Estimated by a model fitted to DFT

c-elemental silicon, complex of a vanadium interstitial defect and a substitutional N impurity
functional: ML-estimated HSE06
pairing energy (energy released on pairing) for $\mathrm{N_{Si}}$′ + $\mathrm{vanadium_{i}}^{•}$ ⇌ ($\mathrm{N_{Si}}$–$\mathrm{vanadium_{i}}$)$^{×}$: 2.27 eV

hafnium(IV) oxide (HfO$_2$) (P2$_1$/c, no. 14), Se interstitial migration, monoclinic, +6 charge state
functional: surrogate r²SCAN
migration barrier: 2.71 eV

β-gallium sesquioxide (C2/m, no. 12), H–Mo complex ($\mathrm{H_{i}}$–$\mathrm{Mo_{Ga}}$)
functional: surrogate HSE06
remark: shallow levels aren't counted
(+4/+3) defect level below the bottom of the conduction band: 3.1 eV

4H-SiC (P63mc), In on C's site next to interstitial N
functional: ML-predicted HSE06
pairing energy (energy released on pairing) for $\mathrm{In_{C}}$′ + $\mathrm{N_{i}}^{×}$ ⇌ ($\mathrm{In_{C}}$–$\mathrm{N_{i}}$)′: 0.23 eV

α-Al2O3 (R-3c), Ge on Al's site next to Sc on Al's site
functional: surrogate HSE06
remark: shallow levels aren't counted
(-1/-3) defect level above the top of the valence band: 7.48 eV